Estimated by a model fitted to DFT

Crystal	Theory	Work of separation W<sub>sep</sub> [J m⁻²]
orthorhombic FeAl<sub>3</sub>Si<sub>2</sub>(001) deposited on cubic ZrIr<sub>3</sub>(100)	estimated r2SCAN+rVV10	5.8
cubic SrF<sub>2</sub>(110) deposited on cubic KBr(110)	estimated r2SCAN+rVV10	0.4